- LaCa2BaGe8 [C2]: ML-r²SCAN plasma energy ħω_p 2.50 eV